Output of a DFT surrogate for possibly hypothetical materials (not simulated directly)

1. SbPSe$_3$ (space group Pnma, orthorhombic): ML-r²SCAN+rVV10 vibrational free energy F$_{vib}$ at T = 50 K 25.3 meV per atom
2. Pd4Ti (space group Fdd2): ML-r2SCAN reflectance (λ = 633 nm) 61.0 %
3. zinc selenide (ZnSe$_2$) (space group Pa$\bar{3}$, cubic): ML-HSE06 electronic polarizability 10.9 Å³ per formula unit
4. Tb2MnAl12Ga9Rh3 (space group Fm-3m): ML-r2SCAN ħω of the lowest plasmon 16.1 eV
5. barium gallium oxide (BaGa$_2$O$_4$) (space group Ama2, orthorhombic): ML-r²SCAN+SOC spin-splitting energy ΔE (CB) 0.0 meV
6. Li$_2$TiO$_6$H$_6$ (space group P2$_1$/c, monoclinic): ML-r²SCAN+SOC conduction-band spin-splitting constant α 0.0000 eV Å
7. Mg$_{10}$GeO$_{27}$P$_6$ (space group P1, triclinic): ML-r2SCAN non-SOC r2SCAN band gap 5.11 eV
8. CoMg2Se3 (space group Pmmn): ML-r2SCAN largest atom-resolved magnetic moment 2.30 Bohr magnetons